Estimates, from a fitted model

Columns: ML-estimated atomic volume [Å³]; ML-estimated melting point [K]; ML-estimated Debye θ [K]
LiBa2InC4N8: 14.66, 1239, 317
SrNd2O4: 15.91, 2311, 380
MnBr3 (P63/m): 27.9, 654, 149
Os3C9S2O9: 17.55, 772, 218
Lu2Zn2S5: 21.6, 1628, 276
AgSbS: 25.5, 863, 162
H5RuC5Cl3O6: 13.83, 402, 225
Pt2BiHo: 20.7, 1857, 192
RbGd2AgS4: 24.9, 1572, 237
Na2Os0.5Ru0.5O4: 12.09, 996, 348
MnSrTa2O7 (Pmn21): 12.64, 1889, 416
HgRe7S3H4Br2: 16.97, 1032, 188
CdSCO4N (Pbca): 14.59, 689, 255
AgBaBSe3: 24.8, 1073, 181
Na0.2Li0.8AlO2: 10.79, 1692, 671
MoRuLi2O6: 11.21, 1189, 410